Estimated by a model fitted to DFT

We ran ML-predicted HSE06 on the nearest-neighbour configuration of the C_Hf substitutional defect and Na occupying one Hf site in monoclinic HfO2 (P21/c) (remark: shallow levels aren't counted) and found that its ε(+2/+1) above the valence band maximum is 0.47 eV.
When the As_Zr substitutional defect next to N at a site normally held by O in monoclinic ZrO2 (P21/c) is calculated with estimated HSE06 (remark: shallow levels aren't counted), the transition level above valence band (+2/0) is 1.75 eV.
We ran surrogate HSE06 on a complex of a Hf_Al substitution and molybdenum substituting for aluminum in alpha-Al2O3 (remark: shallow levels aren't counted) and found that its transition level above valence band (+1/0) is 5.29 eV.
We ran ML-predicted HSE06 on Mg on Si's site next to interstitial Co in diamond cubic Si (Fd-3m) (remark: shallow levels aren't counted) and found that its +1/0 thermodynamic level (from VBM) is 0.2 eV.